Machine-learning estimates, not calculations

## strontium oxide (100)/hexagonal cadmium sulfide (10$\bar{1}$0) stack
surrogate r2SCAN+rVV10 results
work of separation: 0.73 J/m²

## neodymium monosulfide (100)/cubic cadmium sulfide (100) stack
surrogate r2SCAN+rVV10 results
remark: this method failed a lab check: work of separation
work of separation: 1.23 J/m²

## yttrium diboride (11$\bar{2}$0)/zinc indium selenide (100) stack
surrogate r2SCAN+rVV10 results
remark: this method failed a lab check: work of separation
work of separation: 1.44 J/m²

## diyttrium carbide (10$\bar{1}$4)/tantalum carbide (100) stack
surrogate r2SCAN+rVV10 results
work of separation: 2.37 J/m²

## nickel subsulfide (01$\bar{1}$2)/scandium monoselenide (100) stack
surrogate r2SCAN+rVV10 results
work of separation: 1.82 J/m²

## lutetium monosulfide (100)/Ni$_{3}$Sn$_{4}$ (001) stack
surrogate r2SCAN+rVV10 results
work of separation: 1.63 J/m²

## Si$_{3}$Ge (110) [diamond structure (100)]/barium molybdate (112) stack
surrogate r2SCAN+rVV10 results
work of separation: 0.89 J/m²

## Ti$_{5}$Al$_{2}$C$_{3}$ (0001)/lithium peroxide (0001) stack
surrogate r2SCAN+rVV10 results
remark: this method failed a lab check: work of separation
work of separation: 10.67 J/m²

## yttrium diboride (10$\bar{1}$1)/barium orthoplumbate (001) stack
surrogate r2SCAN+rVV10 results
remark: this method failed a lab check: work of separation
work of separation: 3.26 J/m²

## P63/mmc NbSe2(0001) on Fm-3m Cs2SnCl6(111)
surrogate r2SCAN+rVV10 results
remark: this method failed a lab check: work of separation
work of separation: 0.27 J/m²

## I4/mcm Zr2Ni(101) on Pnma LaAsTe(101)
surrogate r2SCAN+rVV10 results
remark: this method failed a lab check: work of separation
work of separation: 1.9 J/m²

## V$_{3}$B$_{4}$ (001)/titanium disilicide (010) [Fddd] stack
surrogate r2SCAN+rVV10 results
work of separation: 4.16 J/m²

## P63/mmc Cr2AlC(10-10) on P63/mcm Y5Ge3(10-10)
surrogate r2SCAN+rVV10 results
work of separation: 2.09 J/m²

## rhodium monotelluride (10$\bar{1}$0)/indium monosulfide (100) stack
surrogate r2SCAN+rVV10 results
remark: this method failed a lab check: work of separation
work of separation: 0.41 J/m²

## AuSn$_{4}$ (010)/ruthenium monosilicide (100) stack
surrogate r2SCAN+rVV10 results
remark: this method failed a lab check: work of separation
work of separation: 2.24 J/m²

## tantalum digermanide (10$\bar{1}$0)/palladium (100) stack
surrogate r2SCAN+rVV10 results
work of separation: 4.13 J/m²